Q: What does an ML model of the study of adsorption in HSE06+D4 (starting from r2SCAN+rVV10's structures) give for the (0001) face of InHf3C2 (space group P6_3/mmc)?
A: The adsorption energy of O by HSE06+D4 is -3.49 eV.

Task: estimate the ML model of the study of adsorption in HSE06 (starting from r2SCAN's structures) result for the (2 1 1) face of Ir2Y5Sb (space group I4/mcm).
Answer: adsorption energy of H by HSE06 -1.02 eV

Task: estimate the ML model of the study of adsorption in HSE06+D4 (starting from r2SCAN's structures) result for the (111) surface of Mn4TiN4 (space group P-43m).
Answer: adsorption energy of H by HSE06+D4 -0.89 eV

Task: estimate the ML-r2SCAN result for the (0 0 1) face of Mg2ZnCo3SiSn2 (space group P1).
Answer: adsorption energy of CH3 by r2SCAN 0.38 eV

Task: estimate the ML-r2SCAN result for the (1 0 0) face of ZrTe12 (space group Fm-3m).
Answer: adsorption energy of O by r2SCAN 1.32 eV

Q: What does an ML model of the study of adsorption in HSE06 (starting from r2SCAN's structures) give for the (0001) surface of Zr3BSe2 (space group P63/mmc)?
A: The adsorption energy of H by HSE06 is -1.25 eV.

Q: What does ML-RPBE give for the (0 0 1) face of In2Te (space group C2/m)?
A: The adsorption energy of O by RPBE is 0.77 eV.

Task: estimate the ML-r2SCAN result for the (1 1 0) face of ZnCu4Ca (space group F-43m).
Answer: adsorption energy of H by r2SCAN -0.57 eV

Task: estimate the ML model of the study of adsorption in HSE06 (starting from r2SCAN+rVV10's structures) result for the (0 0 1) face of Th3As5Te (space group Pmmn).
Answer: adsorption energy of CO by HSE06 -0.41 eV

Q: What does an ML model of the study of adsorption in HSE06 (starting from r2SCAN's structures) give for the (1 3 1) face of ThB2C (space group Cmmm)?
A: The adsorption energy of CO by HSE06 is -1.77 eV.

Task: estimate the ML-r2SCAN result for the (1 3 0) face of CeSi (space group Cmcm).
Answer: adsorption energy of H2O by r2SCAN -0.72 eV

Q: What does an ML model of the study of adsorption in HSE06+D4 (starting from r2SCAN's structures) give for the (1 1 0) face of LiVO3 (space group C2/c)?
A: The adsorption energy of N by HSE06+D4 is 2.78 eV.

Task: estimate the ML model of the study of adsorption in HSE06 (starting from r2SCAN+rVV10's structures) result for the (01-18) face of Pb4Hg (space group R-3m).
Answer: adsorption energy of CO by HSE06 0.01 eV

Q: What does ML-RPBE give for the (101) surface of Rh3Y (space group P4/mbm)?
A: The adsorption energy of O by RPBE is -0.60 eV.

Task: estimate the ML model of the study of adsorption in HSE06+D4 (starting from r2SCAN's structures) result for the (0 1 0) face of TaIn6Co12Te12 (space group P2_1/m).
Answer: adsorption energy of H by HSE06+D4 -0.76 eV

Q: What does an ML model of the study of adsorption in HSE06+D4 (starting from r2SCAN's structures) give for the (1 1 -3) face of Sn2Zn3Sr (space group C2/m)?
A: The adsorption energy of H by HSE06+D4 is -0.18 eV.

Q: What does an ML model of the study of adsorption in HSE06+D4 (starting from r2SCAN's structures) give for the (001) surface of Y2Cu3 (space group Cmcm)?
A: The adsorption energy of O by HSE06+D4 is -2.67 eV.

Task: estimate the ML-RPBE result for the (0001) face of InHf2N (space group P6_3/mmc).
Answer: adsorption energy of H by RPBE -1.27 eV

Q: What does an ML model of the study of adsorption in HSE06 (starting from r2SCAN's structures) give for the (102) surface of PrPd2S2 (space group P4/nmm)?
A: The adsorption energy of H by HSE06 is -0.18 eV.

Task: estimate the ML-RPBE result for the (1 3 1) face of Sc3SrTe6 (space group C2/m).
Answer: adsorption energy of CO by RPBE -0.45 eV

Q: What does ML-RPBE give for the (0 1 0) face of PbMgSr2O8 (space group Cm)?
A: The adsorption energy of OH by RPBE is 0.57 eV.

Q: What does an ML model of the study of adsorption in HSE06+D4 (starting from r2SCAN's structures) give for the (10-14) face of Cs2O (space group R-3m)?
A: The adsorption energy of CO by HSE06+D4 is -1.13 eV.

Q: What does an ML model of the study of adsorption in HSE06 (starting from r2SCAN+rVV10's structures) give for the (11-22) face of Sn2Zr5Li4Te14 (space group P-6m2)?
A: The adsorption energy of H by HSE06 is -0.15 eV.

Q: What does an ML model of the study of adsorption in HSE06 (starting from r2SCAN's structures) give for the (111) surface of Co2AlLa5 (space group Pnnm)?
A: The adsorption energy of S by HSE06 is -3.45 eV.

Task: estimate the ML model of the study of adsorption in HSE06+D4 (starting from r2SCAN's structures) result for the (1 1 -2) face of PtMn3S6 (space group C2/m).
Answer: adsorption energy of N by HSE06+D4 1.29 eV

Q: What does ML-RPBE give for the (0001) surface of YNiO3 (space group R-3m)?
A: The adsorption energy of Cl by RPBE is 0.03 eV.

Q: What does ML-RPBE give for the (010) surface of Y6Zr2Mn8Se6O15 (space group Ima2)?
A: The adsorption energy of H by RPBE is 0.06 eV.

Task: estimate the ML-BEEF-vdW, on RPBE's structures result for the (0 1 0) face of ordered LaGe0.25Si0.75 (space group Pmm2).
Answer: adsorption energy of H by BEEF-vdW -0.49 eV

Q: What does ML-r2SCAN give for the (01-12) surface of Te12Ge5 (space group R-3m)?
A: The adsorption energy of H by r2SCAN is 0.00 eV.

Task: estimate the ML model of the study of adsorption in HSE06 (starting from r2SCAN's structures) result for the (1 1 0) face of Bi2MgZr5 (space group I4/mcm).
Answer: adsorption energy of CO by HSE06 -3.26 eV

Q: What does ML-BEEF-vdW, on RPBE's structures give for the (0001) face of Ir3Y2Si (space group R-3m)?
A: The adsorption energy of H by BEEF-vdW is -0.56 eV.

Task: estimate the ML-BEEF-vdW, on RPBE's structures result for the (110) surface of Co2MnMg (space group Fm-3m).
Answer: adsorption energy of O by BEEF-vdW -1.32 eV